Estimates from a network trained on simulations for possibly hypothetical materials (not first-principles results)

| crystal | symmetry | system | method | valence band maximum below the vacuum level [eV] |
|---|---|---|---|---|
| SrMgF4 | Cmcm | (100) surface, from the bulk band edges | ML-r2SCAN | 7.78 |
| AgHg2InS4 | I-42m | (102) surface, from the bulk band edges | ML-r²SCAN+rVV10 | 5.88 |
| tetragonal TaGaBa2O6 | I4/m | (100) face, from the bulk band edges | ML-HSE06 | 7.26 |
| monoclinic C4H6N6O | Cc | (112) face, from the bulk band edges | ML-HSE06 | 7.31 |
| orthorhombic FeSrBa2N3 | Cccm | (101) face, from the bulk band edges | ML-r2SCAN | 1.92 |
| monoclinic CdC4N2H14Br4 | P2_1/c | (10-1) face, from the bulk band edges | ML-HSE06 | 7.14 |
| La6ZnCd2O12 | Cmcm | (011) surface, from the bulk band edges | ML-r2SCAN | 4.80 |
| hexagonal ordered Ge0.5Si0.5As | P6_3mc | (11-20) face, from the bulk band edges | ML-r2SCAN | 4.79 |